Estimated by a model fitted to DFT

{"formula": "monoclinic HfO2", "sg": "P21/c, #14", "case": "fluorine–phosphorus complex (F_i–P_O)", "xc": "ML-DFT-HSE06", "binding energy E_b (positive if bound) for E_F at the CBM [eV]": 0.25}